Values estimated by a neural network for real and hypothetical materials (not simulated directly):

ML-r2SCAN run on Zn₂Be₃Ge₅P₄N₆ (space group #8), temperature: 300 finished: mean κ_lat at room temperature with no phonon–isotope scattering (r2SCAN phonon BTE) = 41 W/mK